Machine-learning estimates, not calculations

Crystal, Symmetry, System, Method, Remark, Result
theta-alumina, C2/m, interstitial vanadium atom complexed with an oxygen monovacancy, estimated HSE06 hybrid DFT, shallow levels aren't counted, transition level above valence band (+2/+1) 3.29 eV
monoclinic ZrO2, -, Cl atom occupying an O site paired with Lu at a Zr site, ML-HSE06, shallow levels aren't counted, transition level above valence band (+2/0) 0.78 eV
monoclinic HfO2, P21/c, Br replacing an O atom next to a Sr atom occupying a Hf site, ML-HSE06, shallow levels aren't counted, ε(+4/+3) above the valence band maximum 0.14 eV
beta-Ga2O3, C2/m, As at a site normally held by Ga and Zn occupying one Ga site on neighbouring sites, ML-estimated HSE06, shallow levels aren't counted, ε(+1/-1) − E_V 3.35 eV
α-quartz SiO2, P3221, vacant O site with As at a site normally held by O as its nearest neighbour, surrogate HSE06, shallow levels aren't counted, +3/+2 thermodynamic level (from VBM) 0.44 eV
"Hf0.5Zr0.5O2 in hafnia's polar orthorhombic form, with Hf and Zr in alternate (001) planes", -, single O interstitial in the first coordination shell of Lu at a site normally held by Hf, surrogate HSE06, shallow levels aren't counted, ε(-1/-3) above the valence band maximum 2.41 eV
wurtzite AlN, -, La occupying one Al site and the Y-on-Al substitution on neighbouring sites, ML-predicted HSE06, shallow levels aren't counted, ε(+1/0) above the valence band maximum 0.58 eV